| Formula | Symmetry | Theory | Reflectivity (550 nm) [%] |
|---|---|---|---|
| Tc₃FeN₄ | No. 121 | ML-r²SCAN | 54 |
| Ca₂MgO₃Br | No. 129 | ML-r2SCAN+U+rVV10 | 6 |
| YCuAl | No. 62 | ML-r²SCAN | 52 |
| WLa₅In₂ | No. 55 | ML-r²SCAN | 57 |